Approximate values: calculated results with some random noise added.

Question: For diffusion of interstitial copper in zincblende zinc telluride (F$\bar{4}$3m, singly positive), what is the migration barrier (in all three dimensions) in approximate DFT (r2SCAN)? Answer: about 0.1 eV.
In this work, the migration barrier (in all three dimensions) for diffusion of interstitial bromine in cuprite cuprous oxide (Pn$\bar{3}$m, singly positive) (remark: The lowest form's or the saddle's largest moves, in the smaller cell and then in HSE06, add up to over 0.8 Å, so HSE06's value is less sure; At the lowest form the closed shell isn't the lowest electronic state; In r2SCAN, at the lowest form, the triplet lies only +0.01 eV from the closed shell before it relaxes, and no path was calculated in it) at the approximate DFT (r2SCAN) level is about 0.1 eV.
System: C migration by the vacancy mechanism in Al2O3 (R-3c, corundum, on O's site, paired with a vacancy of O, charge -2) (remark: At the highest saddle the closed shell isn't the lowest electronic state); functional: approximate hybrid DFT (HSE06); migration barrier (in all three dimensions): 5.23 eV.
Checked the approximate DFT (r2SCAN) migration barrier (in all three dimensions) for vacancy-assisted diffusion of substitutional vanadium on zirconium sites in rocksalt zirconium nitride (Fm$\bar{3}$m) (remark: The lowest form has the vacancy as far from the guest as the definition allows, so they may repel, and be kept together only by the definition) and got about 4.0 eV.
According to approximate DFT (r2SCAN), the migration barrier (within the (0 0 1) plane) for diffusion of interstitial platinum in wurtzite zinc oxide (P6$_3$mc, net charge 0) equals 1.5 eV.
